1. NiPTe (No. 31): ML-r2SCAN plasma frequency 4.38 eV
2. Pt$_3$Sr/amorphous zirconia stack: ML-r2SCAN (remark: a learned potential made the glass; this method failed a lab check) gate electrode EWF 4.00 eV
3. TlIrIO$_6$ (No. 149): ML-r2SCAN (remark: without LO-TO splitting) ω$_{max}$(Γ) 667 cm⁻¹
4. (110)-oriented PbTiF$_6$ surface (No. 67), from the bulk band edges: ML-r2SCAN IP 8.63 eV
5. Y$_4$SiO$_8$ (No. 12), magnesium-for-yttrium substitution: ML-HSE06 (remark: further charges may be stable) acceptor ionization energy (0/-1) 0.84 eV
6. scandium aluminate (100)/copper gallium sulfide (110) interface, fit 2: ML-r2SCAN+rVV10 (remark: this method failed a lab check) work of separation W$_{sep}$ 1.04 J/m2
7. Li2CdInCu2F13 (P-1): ML-r2SCAN effective mass (holes) 9.6 m₀
8. amorphous Si61La28Y11 oxynitride with 34% N: an ML model of a learned potential mass density 4.24 g/cc
9. SrF2 (Fm-3m), interstitial Sr, in the growth that favours it most: ML-r2SCAN with HSE06 band edges (remark: further charges may be stable) formation energy for E$_F$ in the middle of the band gap -1.97 eV
10. sodium tetrathiostannate (No. 114): ML-r2SCAN low-frequency dielectric constant 8.0
11. bilayer Nb$_3$WS$_8$: ML-r2SCAN+rVV10 (remark: this method failed a lab check) ideal work of separation 0.377 J/m2
12. aluminum nitride (000-1)–palladium monotelluride interface: ML-r2SCAN interface energy E$_{int}$ 1.89 J/m2